According to ML-r²SCAN+U, a neutral oxygen vacancy in tetragonal LiSrVO4 (space group I-4, #82) (O-rich) has a defect formation enthalpy ΔHf of 5.50 eV. According to ML-r2SCAN, a neutral nitrogen vacancy in trigonal Ta6CN2 (space group P-31m, #162) (N-rich) has a defect formation enthalpy ΔHf of 3.35 eV. At the ML-r²SCAN+rVV10 with HSE06 band edges level, an Y(0001) contact to ML SnSe2 (remark: this method failed a lab check) shows an electron injection barrier of 0.27 eV. According to ML-HSE06, trigonal Ba3Ge6O12N2 (space group P-3, #147) has a ΔEf of -1.89 eV/atom. According to ML-r2SCAN, monoclinic ThSi2O6 (space group C2/m, #12) has a G of 64 GPa. At the ML-r²SCAN+rVV10 with HSE06 band edges level, Al on In's site in InAl2Sb3 (space group Cc) (in the growth that favours it most) (remark: further charges may be stable) shows a formation energy with the Fermi level at midgap of -0.02 eV. At the ML-r2SCAN level, a pair of Be_Tl and Tl_Be antisite defects in trigonal Hf3Be5Tl (space group P-3m1, #164) (charge: 0) shows a formation energy of a pair of neighbouring anti-site defects of 1.23 eV. At the ML-r²SCAN+rVV10 level, a Rh(111) coating on TiSi(001) (remark: this method failed a lab check) shows an ideal work of separation of 4.78 J/m^2. According to ML-r²SCAN+U, monoclinic Be2CrTiO6 (space group P2_1/c, #14) has a G of 130 GPa. According to an ML model of a dielectric-dependent hybrid+SOC, the PbZr0.25Ti0.75O3–SrZr0.25Ti0.75O3 heterointerface on PbTiO3(001) (remark: this method failed a lab check) has a CBM of SrZr0.25Ti0.75O3 relative to PbZr0.25Ti0.75O3 of 0.17 eV. At the ML-r²SCAN+rVV10 level, the tetragonal Ba2CaWO6(110)/tetragonal Cu2ZnSnSe4(100) interface (remark: this method failed a lab check) shows an ideal work of separation of 0.76 J/m^2. According to ML-r2SCAN, O dissolved in Ti at 600 K has a free energy change per solute atom on segregation from the bulk to grain boundaries of -0.09 eV. According to ML-r²SCAN+rVV10 with HSE06 band edges, an In(101) contact to ML ZrNCl (remark: this method failed a lab check) has an electron injection barrier of 0.16 eV. According to ML-HSE06, rhombohedral K4InP2S9 (space group R3, #146) has an estimated VBM–CBM gap of 2.72 eV. At the ML-r2SCAN level, the (001) surface of Cu2B2TeS3 (space group C2) shows an ionization energy of 5.06 eV. At the ML-HSE06+SOC level, the AlAs0.3125P0.6875–Si0.125Ge0.875 heterointerface on AlP(110) (remark: this method failed a lab check) shows a VBM of AlAs0.3125P0.6875 relative to Si0.125Ge0.875 of -1.62 eV.